Machine-learning estimates, not calculations

estimated r2SCAN+rVV10 gives a FeRh(110)/As2Se3(010) junction (remark: this method failed a lab check: work of separation) an ideal work of separation of 1.9 J/m^2.
estimated r2SCAN+rVV10 predicts that a TaN(10-10) (P-6m2)/HfC(100) junction has an ideal work of separation of 1.3 J/m^2.
estimated r2SCAN+rVV10 gives a PdGe(101)/ScSe(100) junction an ideal work of separation of 1.5 J/m^2.
estimated r2SCAN+rVV10 predicts that a SiSe2(010)/rhombohedral GeTe(11-20) junction has an ideal work of separation of 0.2 J/m^2.
estimated r2SCAN+rVV10 gives an AlB2(10-11)/BaHCl(001) junction (remark: this method failed a lab check: work of separation) an ideal work of separation of 0.4 J/m^2.
estimated r2SCAN+rVV10 predicts that a ZnO(0001)B/BAs(111)A junction has an ideal work of separation of 3.4 J/m^2.
estimated r2SCAN+rVV10 gives Im-3m Nb(110) on P63/mmc Ru(10-11) an ideal work of separation of 5.7 J/m^2.
estimated r2SCAN+rVV10 predicts that NiAl(110) on YB-ended YB2(11−21) (aluminium diboride structure) (remark: this method has passed no lab check, and failed one on pairs that react) has an ideal work of separation of 2.8 J/m^2.
estimated r2SCAN+rVV10 gives NiAl(110) on HfSi(210) (FeB structure) (remark: this method has passed no lab check, and failed one on pairs that react) an ideal work of separation of 2.9 J/m^2.
estimated r2SCAN+rVV10 gives a TaNi3(001)/Hf3Al3C5(0001) junction an ideal work of separation of 3.8 J/m^2.
estimated r2SCAN+rVV10 predicts that Fm-3m PaAs(100) on P21/c NdSe2(100) (remark: this method failed a lab check: work of separation) has an ideal work of separation of 1.8 J/m^2.
estimated r2SCAN+rVV10 gives a BaCu4S3(011)/Bi2Al4O9(010) junction an ideal work of separation of 0.2 J/m^2.
estimated r2SCAN+rVV10 predicts that a TiC(100)/Li(110) junction has an ideal work of separation of 1.8 J/m^2.
estimated r2SCAN+rVV10 predicts that I4/mcm Pt3Ge(211) on P6/mmm SrPd5(0001) has an ideal work of separation of 3.3 J/m^2.
estimated r2SCAN+rVV10 gives Pnma Ir3Si4(100) on I4/mmm WSi2(001) an ideal work of separation of 3.3 J/m^2.
estimated r2SCAN+rVV10 gives Cmmm Ta5B6(010) on I41/a HfGeO4(112) (remark: this method failed a lab check: work of separation) an ideal work of separation of 2.3 J/m^2.
estimated r2SCAN+rVV10 gives a KCl(100)/KBr(100) junction an ideal work of separation of 0.4 J/m^2.
estimated r2SCAN+rVV10 predicts that an Yb(111)/Hf3Ge2(110) junction has an ideal work of separation of 2.7 J/m^2.
estimated r2SCAN+rVV10 gives Sn(100) on a CaWO4(001) substrate (remark: this method failed a lab check: a work of adhesion's change between two substrates) an ideal work of separation of 0.3 J/m^2.
estimated r2SCAN+rVV10 gives P4/nmm CaHBr(001) on F-43m CdTe(110) an ideal work of separation of 0.2 J/m^2.
estimated r2SCAN+rVV10 predicts that a VNi3(101)/HfSi(110) junction has an ideal work of separation of 4.5 J/m^2.
estimated r2SCAN+rVV10 gives a hexagonal La(0001)/tetragonal MoO2(101) junction an ideal work of separation of 3.1 J/m^2.
estimated r2SCAN+rVV10 gives a Nb2Se(001)/cubic ZrO2(111) junction (remark: this method failed a lab check: work of separation) an ideal work of separation of 0.9 J/m^2.
estimated r2SCAN+rVV10 gives a RhTe(10-11)/PdSi(111) junction an ideal work of separation of 2.7 J/m^2.